Estimates for ideal, clean interfaces

a B (11-20) (R-3m)/GeAsSe (001) (Pnna) stack was studied in surrogate r²SCAN+rVV10, where its work of separation W_sep equals 1.25 J m⁻². a NiAs (10-11) (P6_3/mmc)/Cu (110) (Fm-3m) stack was studied in surrogate r²SCAN+rVV10, where its work of separation W_sep equals 2.74 J m⁻².